ML estimates for known or invented materials.

crystal	space group	case	theory	remark	result
K2P2S6	Immm, #71	-	ML-DFT-r2SCAN	-	electron effective mass along the c axis 0.85 m_0
MgAmFeO4	I4mm, #107	-	ML-r²SCAN+U	-	bandgap calculated with spin–orbit coupling (SOC) 0.46 eV
Ba5B4TeO14	P4/mnc, #128	-	ML-DFT-r2SCAN	-	averaged LO-phonon energy ELO 41.4 meV
Li6LaU3AsRh6S19	P-1	S on Rh's site, in the growth that favours it most	ML-r²SCAN+rVV10 with HSE06 band edges	further charges may be stable	defect formation energy of the -1 charge state for EF at the valence band edge 3.01 eV
FrRbCuSn	Amm2, #38	-	ML-DFT-r2SCAN	-	energy separation between the two lowest conduction bands 0.46 eV
SrGa2O4	P6_3, #173	-	ML-DFT-HSE06	-	mass per unit volume 4.70 g/cm³
Mg5InPd2	I4/mcm	-	ML-DFT-r2SCAN	-	root-mean-square Fermi velocity 7.77 ×10⁵ m/s
Ca3HfGe2O9	P2_1/c, #14	O vacancy	ML-r²SCAN with HSE06 band edges	further charges may be stable	(+/0) CTL below the CBM 2.77 eV
Nd2Ti2O5Se2	I4/mmm, #139	-	ML-DFT-r2SCAN	-	highest zone-centre LO frequency 994 cm^-1
MgCdSe2	Pmc2_1, #26	-	ML-r²SCAN+rVV10 and r²SCAN	-	Eb (hole polaron) 47 meV
MgRh5Ir2	I4/mmm, #139	-	ML-DFT-r2SCAN	-	largest sphere-integrated spin magnetic moment 0.36 μB
VN/ZnO (000-1) interface	-	-	ML-r²SCAN with HSE06 band edges	this method failed a lab check	hole barrier height 2.35 eV